Task: estimate the ML-r²SCAN+rVV10 with HSE06 band edges result for a cubic Y2O3 (110)/TiO2 (101) (I41/amd) junction.
Answer: barrier height for holes going from Y2O3 to TiO2 0.18 eV

Q: What does ML-r²SCAN+rVV10 with HSE06 band edges give for Fm-3m NaBr(100) on Cmc21 Bi2GeO5(100)?
A: The barrier height for holes going from NaBr to Bi2GeO5 is 0.43 eV.

Q: What does ML-r²SCAN+rVV10 with HSE06 band edges give for a cubic ScNiBi (110)/cubic GaSb (110) junction?
A: The barrier height for holes going from ScNiBi to GaSb is 0.55 eV.

Task: estimate the ML-r²SCAN+rVV10 with HSE06 band edges result for an orthorhombic PtF4 (010)/tetragonal Cu2ZnSnS4 (100) junction.
Answer: barrier height for holes going from PtF4 to Cu2ZnSnS4 -1.41 eV

Task: estimate the ML-r²SCAN+rVV10 with HSE06 band edges result for a cubic CdTe (110)/cubic BaSnO3 (100) junction.
Answer: barrier height for holes going from CdTe to BaSnO3 2.24 eV

Q: What does ML-r²SCAN+rVV10 with HSE06 band edges give for a monoclinic Cu2GeS3 (010)/hexagonal AlN (11-20) junction?
A: The barrier height for holes going from Cu2GeS3 to AlN is 2.24 eV.

Task: estimate the ML-r²SCAN+rVV10 with HSE06 band edges result for a tetragonal GeO2 (100)/cubic Na2Se (111) junction, coincidence cell 2.
Answer: barrier height for holes going from GeO2 to Na2Se -3.56 eV

Task: estimate the ML-r²SCAN+rVV10 with HSE06 band edges result for a monoclinic CuNbO3 (021)/orthorhombic Ag2SiO3 (001) junction.
Answer: barrier height for holes going from CuNbO3 to Ag2SiO3 0.37 eV

Q: What does ML-r²SCAN+rVV10 with HSE06 band edges give for Pnma Sr2Si(100) on R-3m Sb2Te3(0001)?
A: The barrier height for holes going from Sr2Si to Sb2Te3 is 0.25 eV.

Task: estimate the ML-r²SCAN+rVV10 with HSE06 band edges result for a rhombohedral GaF3 (11-20)/tetragonal ZnF2 (101) junction.
Answer: barrier height for holes going from GaF3 to ZnF2 -1.52 eV

Task: estimate the ML-r²SCAN+rVV10 with HSE06 band edges result for an orthorhombic RuAl2 (111)/cubic ScNiBi (110) junction.
Answer: barrier height for holes going from RuAl2 to ScNiBi 0.29 eV

Task: estimate the ML-r²SCAN+rVV10 with HSE06 band edges result for a cubic KH (100)/trigonal Si3N4 (10-10) junction.
Answer: barrier height for holes going from KH to Si3N4 0.36 eV

Task: estimate the ML-r²SCAN+rVV10 with HSE06 band edges result for Pmn21 Ag3PS4(100) on F-43m BeSe(111)A.
Answer: barrier height for holes going from Ag3PS4 to BeSe -0.41 eV

Q: What does ML-r²SCAN+rVV10 with HSE06 band edges give for an orthorhombic BaAu2P4 (001)/tetragonal CuAlSe2 (101) junction?
A: The barrier height for holes going from BaAu2P4 to CuAlSe2 is 0.54 eV.

Task: estimate the ML-r²SCAN+rVV10 with HSE06 band edges result for R-3 CrGeTe3(0001) on P21/c HfO2(10-1).
Answer: barrier height for holes going from CrGeTe3 to HfO2 1.81 eV

Task: estimate the ML-r²SCAN+rVV10 with HSE06 band edges result for an orthorhombic PdSe2 (001)/cubic SnF3 (110) junction, coincidence cell 3.
Answer: barrier height for holes going from PdSe2 to SnF3 2.56 eV

Task: estimate the ML-r²SCAN+rVV10 with HSE06 band edges result for a cubic RbCl (100)/orthorhombic SrCaGe (100) junction.
Answer: barrier height for holes going from RbCl to SrCaGe -5.45 eV

Task: estimate the ML-r²SCAN+rVV10 with HSE06 band edges result for a cubic K3OI (110)/orthorhombic Ag3PS4 (110) junction.
Answer: barrier height for holes going from K3OI to Ag3PS4 1.40 eV

Task: estimate the ML-r²SCAN+rVV10 with HSE06 band edges result for a triclinic Mg2V2O7 (001)/trigonal La2O3 (0001) junction.
Answer: barrier height for holes going from Mg2V2O7 to La2O3 -1.19 eV

Task: estimate the ML-r²SCAN+rVV10 with HSE06 band edges result for a tetragonal PrSF (001)/trigonal AgScSe2 (10-12) junction (remark: 4f levels left out).
Answer: barrier height for holes going from PrSF to AgScSe2 -1.68 eV

Q: What does ML-r²SCAN+rVV10 with HSE06 band edges give for a cubic Si (111)/orthorhombic Ca2Ge (100) junction?
A: The barrier height for holes going from Si to Ca2Ge is -0.34 eV.

Task: estimate the ML-r²SCAN+rVV10 with HSE06 band edges result for an orthorhombic TlF3 (101)/hexagonal TlInS2 (0001) junction.
Answer: barrier height for holes going from TlF3 to TlInS2 -4.01 eV

Q: What does ML-r²SCAN+rVV10 with HSE06 band edges give for P31c Si3N4(10-10) on Fm-3m Na2Se(110)?
A: The barrier height for holes going from Si3N4 to Na2Se is -0.58 eV.

Task: estimate the ML-r²SCAN+rVV10 with HSE06 band edges result for a cubic InSb (110)/trigonal SiO2 (01-11) junction.
Answer: barrier height for holes going from InSb to SiO2 4.09 eV